Estimates, from a fitted model

Columns: ML-estimated atomic volume [Å^3]; ML-estimated enthalpy of formation [eV per atom]; ML-estimated total thermal conductivity [W/(m K)]; ML-estimated bulk modulus [GPa]
Zn₂GeS₄ is 21.1, -0.79, 3.53, 53
WSe₁.₂O₀.₈ is 17.20, -1.1, 17.2, 67
K2Zn3As4H4O12 (P21/c) is 14.22, -1.5, 1.20, 28.5
Rb₂PtGe₃O₉ is 14.98, -1.8, 2.22, 78
Ca₃Si₁.₉₇Ge₀.₀₃P₄ is 22.2, -1.0, 3.52, 60
SnBr₃ is 34.6, -0.8, 0.63, 11.1
Li₂NiH₆C₄N₄O₃ is 10.83, -0.56, 2.26, 23.6
La(TbO2)3 is 15.45, -3.8, 2.56, 144
P6H11O3V3 is 12.56, -0.59, 3.81, 17.1
ordered Na₁.₅K₁.₅CoF₆ is 14.26, -2.7, 1.71, 43.3
Cu4Re4GeO19 is 13.37, -1.4, 2.04, 57
Li₆BaS₄ is 18.43, -1.7, 2.93, 40.9
CrF₆ is 13.44, -2.0, 1.57, 11.2
Cr0.48Y0.12Mn0.6Fe0.6Cu0.6Ni0.6O4 is 10.18, -1.8, 3.54, 172
Tl₄SnTe₄ (P2₁2₁2₁) is 33.5, -0.30, 0.349, 18.6
Cs₂TaAgSe₄ is 35.2, -1.1, 0.57, 14.9